Sc<sub>2</sub>Cu<sub>2</sub>O<sub>5</sub> (Pmmn, orthorhombic); ML-r2SCAN+U; shear modulus 58 GPa